AgMo2O7 (P-421m, #113) (300 K) was studied in ML-r²SCAN+U, where its κ_lat without phonon-isotope scattering equals 1.27 W/(m K).

Within ML-r²SCAN+rVV10, MnBi2Se4 (C2/m) is found to have a predicted energy gap of 0.98 eV.

SrMnF4 (Pmna) was studied in ML-r²SCAN+U, where its electron effective mass equals 0.56 m₀.

A tellurium-site vacancy (V_{Te}) in ZnAl2Te4 (Fd-3m, #227) (at the chemical potential limit most favorable to the defect) was studied in ML-r²SCAN with HSE06 band edges (remark: further charges may be stable), where its defect formation energy with E_F halfway between the VBM and CBM equals 1.70 eV.

The (001) facet of CdZn3As2N6 (P21, #4) was studied in an ML model of the study of adsorption in HSE06 (starting from r²SCAN+rVV10's structures), where its HSE06 ΔE_ads(S) equals 0.23 eV.

SrZnO2 (P3m1) was studied in ML-r2SCAN, where its low-frequency dielectric constant equals 11.1.

Within ML-r²SCAN+rVV10, CdZnSe2 (P3m1, #156) (remark: without LO-TO splitting) is found to have a highest phonon wavenumber at q = 0 (without LO–TO splitting) of 216 cm⁻¹.

Within ML-HSE06, the (010) facet of BAlTe3 (Cc, #9) (from the bulk band edges) is found to have an ionization energy of 5.22 eV.

NpOs2Ge2 (I4/mmm, #139) was studied in ML-r2SCAN, where its plasma frequency equals 3.63 eV.

Within ML-r2SCAN, Sc2MgNi2 (P4/mbm, #127) is found to have a shear modulus G of 28.8 GPa.

C14H24N6Ti2 (P-1, #2) was studied in ML-r²SCAN+rVV10, where its ΔE_f equals -0.20 eV/atom.

Within an ML model of a dielectric-dependent hybrid with spin–orbit coupling, KTaO3/AgTa0.5Nb0.5O3 on K0.5Ag0.5TaO3(001) (remark: this method failed a lab check) is found to have a valence band lineup (KTaO3 measured from AgTa0.5Nb0.5O3) of -0.78 eV.